compound  symmetry  theory  ZPE [meV atom⁻¹]
Mn2BePHO6  Cm  ML-r²SCAN  106
CsK2YNb2O8  P3m1  ML-r²SCAN  55.0
Cs2RuO4  Pnma  ML-r²SCAN+rVV10  47.4
SrNaF3  Pnma  ML-r²SCAN  39.7
Ba2CaBeO4  P21/c  ML-r²SCAN  58.4
CaCuAsF  P4/nmm  ML-r²SCAN  33.7
Ra2SrSi2O7  C2/c  ML-r²SCAN  70.3
CaSb2O4  P42/mbc  ML-r²SCAN  57.4
CaCrFe4O10  Fdd2  ML-r²SCAN+U  68.6
Li2U2SiO8F2  I41/amd  ML-r²SCAN  69.8
BaTa2S4  Imm2  ML-r²SCAN  40.7
MnIn7  Fm-3m  ML-r²SCAN  15.7
CaSc4AgF12  P212121  ML-r²SCAN+U  47.5
RaSeO4  I41/a  ML-r²SCAN  65.3
Mg4GeSi  P4/mmm  ML-r²SCAN  39.6
Sc12TeSe2S9  Cmmm  ML-r²SCAN  38.5